Formula, Symmetry, Case, Method, Remark, Result
BaW2O7, P21/c, -, ML-r2SCAN meta-GGA, -, low-frequency dielectric constant 22
Ni19Mo2Pt3O31, Fm-3m, -, "ML-HSE06, on the structure from r2SCAN+U", -, clamped-ion dielectric permittivity ε(∞) 5.3
"Ga0.1875Al0.8125P/Ge0.6875Si0.3125 heterojunction, coherently strained to (001)-oriented GaAs", -, -, ML-HSE06+SOC, this method failed a lab check, conduction-band edge of Si0.3125Ge0.6875 above that of Al0.8125Ga0.1875P 0.3 eV
NaInAgH4F2, Fdd2, -, ML-r2SCAN meta-GGA, -, clamped-ion dielectric permittivity ε(∞) 3.8
Cu(001)/TiO2(001) (anatase structure) interface, -, -, ML-r2SCAN+rVV10, this method failed a lab check, interfacial cleavage energy 1.2 J/m2
Ag2Be2SnS5, "Cc, no. 9", Be on the Sn site (BeSn), ML-r2SCAN+rVV10 with HSE06 band edges, further charges may be stable, (+1/0) thermodynamic transition level above the valence band edge 0.2 eV
"KNbO3/Sr0.5Pb0.5Sn0.5Ti0.5O3 heterojunction, coherently strained to (001)-oriented PrScO3", -, -, an ML model of a dielectric-dependent hybrid+SOC, this method failed a lab check, valence-band edge of KNbO3 above that of Sr0.5Pb0.5Sn0.5Ti0.5O3 -0.6 eV
Bi3ScS6, "P21/m, no. 11", -, ML-r2SCAN and r2SCAN+rVV10, -, low-frequency dielectric constant 49
CsCl-type TbZn(110)/orthorhombic SiSe2(100) Schottky contact, -, -, ML-r2SCAN+rVV10 with HSE06 band edges, this method failed a lab check; 4f levels left out, n-type Schottky barrier 0.7 eV
NbW3, "Fm-3m, no. 225", "neutral W-site vacancy (VW), W-rich", ML-r2SCAN meta-GGA, -, defect formation enthalpy ΔH_f 3.8 eV
amorphous Ga24Al16O60, -, -, ML-r2SCAN+rVV10, a learned potential made the glass, elastic modulus 131 GPa
HgSrF4, "I41/amd, no. 141", at 300 K, ML-r2SCAN meta-GGA, -, isotopically pure lattice thermal conductivity 2.4 W m⁻¹ K⁻¹